# Output of a DFT surrogate for possibly hypothetical materials (not simulated directly)

crystal  space group  method  ρλ along the most favorable axis [×10⁻¹⁶ Ω m²]
monoclinic Ga$_{2}$OV$_{6}$  C2/m  ML-r²SCAN  21
CrAg5  Cmmm  ML-r²SCAN  13
orthorhombic CaPdY  Cmcm  ML-r²SCAN  13
Ti2CoGa  P4/mmm  ML-r²SCAN  18
hexagonal Al$_{2}$Au$_{3}$Sc  P6$_{3}$/mmc  ML-r²SCAN  15
monoclinic CoSi$_{2}$Y$_{2}$  C2/m  ML-r²SCAN  28
Fe3Rh2Ir6  P4mm  ML-r²SCAN  8
tetragonal InPdZr  P4/nmm  ML-r²SCAN  14